Surrogate-model predictions

crystal & method & remark & interfacial work of separation [J/m2] \\
\hline
TiC(100)/Bi₂Se₃O₁₀(110) interface & ML-r²SCAN+rVV10 & this method failed a lab check: work of separation & 1.04 \\
CoAl(110)/BaAg₅(0001) interface & ML-r²SCAN+rVV10 & - & 2.38 \\
VB(010)/MnPt(101) interface & ML-r²SCAN+rVV10 & - & 4.52 \\
TaSb₂(001)/Sn(101) interface & ML-r²SCAN+rVV10 & - & 1.92 \\
CaTe(100)/RuSi(100) interface & ML-r²SCAN+rVV10 & - & 1.49 \\
NiB(110)/KDyS₂(101̄4) interface & ML-r²SCAN+rVV10 & this method failed a lab check: work of separation & 1.44 \\
Cu(001) on Mo-ended MoB2(0001) (rhombohedral MoB2 structure) & ML-r²SCAN+rVV10 & this method has passed no lab check, and failed one on pairs that react & 4.19 \\
cubic CdS(100)/AcOBr(001) interface & ML-r²SCAN+rVV10 & - & 0.59 \\
PbSe(111)/SrAgP(101̄2) interface & ML-r²SCAN+rVV10 & - & 0.75 \\
Pd(110)/HoAuSn(110) interface & ML-r²SCAN+rVV10 & this method failed a lab check: work of separation & 3.82 \\
TaO₂(100)/SrGeTeO₆(0001) interface & ML-r²SCAN+rVV10 & this method failed a lab check: work of separation & 0.56 \\
NdCd(110)/Pd₄Se(100) interface & ML-r²SCAN+rVV10 & - & 3.58 \\